| Formula | Method | Remark | Effective work function [eV] |
|---|---|---|---|
| Mo3Nb on amorphous SiO2 | ML-r²SCAN | a learned potential made the glass; this method failed a lab check | 4.0 |
| largely disordered Au3Ta on amorphous ZrO2 with 4.5 O/nm² between them | ML-r²SCAN | a learned potential made the glass; this method failed a lab check | 4.7 |
| largely disordered Lu3Pd deposited on amorphous Al2O3 | ML-r²SCAN | a learned potential made the glass; this method failed a lab check | 3.3 |
| Al3Cd deposited on amorphous Al2O3 | ML-r²SCAN | a learned potential made the glass; this method failed a lab check | 3.6 |
| crystalline W3IrC4 on amorphous HfO2 with 4.5 O/nm² between them | ML-r²SCAN | a learned potential made the glass; this method failed a lab check | 5.3 |
| Bi3Au on amorphous ZrO2 | ML-r²SCAN | a learned potential made the glass; this method failed a lab check | 4.3 |
| crystalline Zr3HfN4 deposited on amorphous ZrO2 | ML-r²SCAN | a learned potential made the glass; this method failed a lab check | 3.4 |
| crystalline Ta3NbN4 deposited on amorphous HfSiO4 | ML-r²SCAN | a learned potential made the glass; this method failed a lab check | 5.0 |
| crystalline CuZr deposited on amorphous HfO2 | ML-r²SCAN | a learned potential made the glass; this method failed a lab check | 3.6 |
| MnSi3 on amorphous ZrO2 with 4.5 O/nm² between them | ML-r²SCAN | a learned potential made the glass; this method failed a lab check | 3.9 |
| crystalline MoWC2 deposited on amorphous ZrO2 | ML-r²SCAN | a learned potential made the glass; this method failed a lab check | 4.2 |
| NbTi on amorphous ZrO2 | ML-r²SCAN | a learned potential made the glass; this method failed a lab check | 3.8 |
| crystalline TaTiC2 on amorphous Al2O3 with 4.5 O/nm² between them | ML-r²SCAN | a learned potential made the glass; this method failed a lab check | 3.9 |
| OsRe on amorphous ZrO2 | ML-r²SCAN | a learned potential made the glass; this method failed a lab check | 4.4 |
| TlBe deposited on amorphous ZrO2 | ML-r²SCAN | a learned potential made the glass; this method failed a lab check | 3.7 |
| largely disordered PbHf deposited on amorphous Al2O3, with 4.5 interfacial O atoms per nm² | ML-r²SCAN | a learned potential made the glass; this method failed a lab check | 3.9 |
| crystalline Ta3YN4 deposited on amorphous HfSiO4 | ML-r²SCAN | a learned potential made the glass; this method failed a lab check | 4.1 |
| Hf3Si deposited on amorphous SiO2 | ML-r²SCAN | a learned potential made the glass; this method failed a lab check | 3.8 |
| crystalline Mg3Hf deposited on amorphous ZrO2 | ML-r²SCAN | a learned potential made the glass; this method failed a lab check | 3.5 |
| GaNb on amorphous ZrO2 | ML-r²SCAN | a learned potential made the glass; this method failed a lab check | 4.1 |
| crystalline NbAlN2 on amorphous ZrO2 | ML-r²SCAN | a learned potential made the glass; this method failed a lab check | 3.8 |
| largely disordered ZrLu on amorphous HfO2 | ML-r²SCAN | a learned potential made the glass; this method failed a lab check | 3.4 |
| crystalline MoAlC2 deposited on amorphous HfO2 | ML-r²SCAN | a learned potential made the glass; this method failed a lab check | 3.9 |
| MoSc deposited on amorphous Al2O3 | ML-r²SCAN | a learned potential made the glass; this method failed a lab check | 3.5 |
| crystalline W3MoC4 deposited on amorphous HfO2 | ML-r²SCAN | a learned potential made the glass; this method failed a lab check | 4.2 |
| MnW deposited on amorphous HfO2, with 4.5 interfacial O atoms per nm² | ML-r²SCAN | a learned potential made the glass; this method failed a lab check | 4.3 |
| largely disordered Al3Sc deposited on amorphous HfO2 | ML-r²SCAN | a learned potential made the glass; this method failed a lab check | 3.5 |
| CdZn deposited on amorphous Al2O3 | ML-r²SCAN | a learned potential made the glass; this method failed a lab check | 3.8 |
| Al3Mg deposited on amorphous ZrO2 | ML-r²SCAN | a learned potential made the glass; this method failed a lab check | 3.6 |
| largely disordered Tl3Ti deposited on amorphous Al2O3, with 4.5 interfacial O atoms per nm² | ML-r²SCAN | a learned potential made the glass; this method failed a lab check | 4.3 |
| largely disordered Be3Ir deposited on amorphous HfO2 | ML-r²SCAN | a learned potential made the glass; this method failed a lab check | 3.8 |
| IrOs deposited on amorphous ZrO2, with 4.5 interfacial O atoms per nm² | ML-r²SCAN | a learned potential made the glass; this method failed a lab check | 5.2 |